Approximate values from a learned model for real and hypothetical materials

ML-r²SCAN run on Ba6RaSr3Se3O7 (P2_1/m, No. 11) finished: phonon cutoff frequency = 474 cm⁻¹
ML-r2SCAN+U+rVV10 run on VOF2 (Immm, No. 71) finished: estimated V(∂Eg^dir/∂V) = 0.59 eV